Crystal; Symmetry; Theory; Threshold energy for direct absorption of 10 per micrometer [eV]
Cs6MgBr8; #148; ML-r²SCAN shifted to the HSE06 gap + spin-orbit coupling; 5.67